Estimates for ideal, clean interfaces

Q: What does ML-predicted r²SCAN+rVV10 give for R-3m KSmS2(10-14) on I4/mcm Ba3TiS5(001)?
A: The separation work is 0.58 J m-2.

Task: estimate the ML-predicted r²SCAN+rVV10 result for cubic LaPt₂(110) on a cubic RhSi(110) substrate.
Answer: separation work 3.15 J m-2

Q: What does ML-predicted r²SCAN+rVV10 give for cubic ScPt₃(100) on a cubic Cu₃VS₄(110) substrate (remark: this method failed a lab check: work of separation)?
A: The separation work is 1.75 J m-2.

Q: What does ML-predicted r²SCAN+rVV10 give for tetragonal CrO₂(110) on a cubic SrF₂(110) substrate (remark: this method failed a lab check: work of separation)?
A: The separation work is 0.51 J m-2.

Task: estimate the ML-predicted r²SCAN+rVV10 result for cubic La(111) on a monoclinic In₂Ge₂O₇(010) substrate (remark: this method failed a lab check: work of separation).
Answer: separation work 3.32 J m-2

Task: estimate the ML-predicted r²SCAN+rVV10 result for L12 ThRh₃(100) on a tetragonal Ba₃TiS₅(001) substrate (remark: this method failed a lab check: work of separation).
Answer: separation work 1.66 J m-2

Q: What does ML-predicted r²SCAN+rVV10 give for cubic ZrN(100) on a tetragonal Ti₄O₅(001) substrate?
A: The separation work is 2.14 J m-2.

Task: estimate the ML-predicted r²SCAN+rVV10 result for body-centered tetragonal In(101) on a CsCl-type TbZn(110) substrate.
Answer: separation work 1.83 J m-2

Task: estimate the ML-predicted r²SCAN+rVV10 result for tetragonal Ta₂Si(101) on a rhombohedral RbLuO₂(10-14) substrate (remark: this method failed a lab check: work of separation).
Answer: separation work 1.02 J m-2

Q: What does ML-predicted r²SCAN+rVV10 give for Pm-3m TmAu(100) on Pm-3m FeRh(110)?
A: The separation work is 3.17 J m-2.

Task: estimate the ML-predicted r²SCAN+rVV10 result for monoclinic TaSb₂(10-1) on a cubic HfO₂(111) substrate (remark: this method failed a lab check: work of separation).
Answer: separation work 0.34 J m-2

Q: What does ML-predicted r²SCAN+rVV10 give for MAX-phase Zr₂InN(0001) on a tetragonal Nb₅Si₃(110) substrate?
A: The separation work is 3.82 J m-2.